1. Sr4CaO5 [I4/m]: ML-HSE06 predicted energy gap 4.9 eV
2. Ca4ZrTi3Sn4O20 [P-1]: ML-HSE06 predicted energy gap 4.6 eV
3. Ca2CrBe2Si3 [P21]: ML-PBEsol predicted energy gap 0.0 eV
4. RbTl3H2Ir2F12 [P21/c]: ML-r²SCAN mh* 14 m₀